Within ML-r2SCAN, a (010)-oriented surface of Ti4TaB3 (space group Cm) is found to have a vacuum work function of 3.58 eV.
Within ML-PBEsol, a (211)-oriented surface of Ti3Ge2 (space group P4/mbm) is found to have a vacuum work function of 4.15 eV.
Within ML-r2SCAN, a (01-11)-oriented surface of NbVCP (space group P3m1) is found to have a vacuum work function of 4.15 eV.
Within ML-RPBE, a (111)-oriented surface of Pd3Al2 (space group Cmcm) is found to have a vacuum work function of 4.36 eV.